Surrogate-model predictions

ML-r2SCAN+rVV10 gives Pnma Ni2Si(100) on F-43m BN(110) (remark: this method failed a lab check: work of separation) a separation work of 1.9 J/m^2.
ML-r2SCAN+rVV10 predicts that titanium disilicide (010) (Cmcm) on an yttrium dititanate (100) (Fd-3m) substrate (remark: this method failed a lab check: work of separation) has a separation work of 1.6 J/m^2.
ML-r2SCAN+rVV10 gives indium monotelluride (111) (Fm-3m) on a dinickel germanide (101) (Pnma) substrate a separation work of 1.7 J/m^2.
ML-r2SCAN+rVV10 predicts that dinickel silicide (100) (Pnma) on a chromium aluminum carbide (0001) (P63/mmc) substrate has a separation work of 4.6 J/m^2.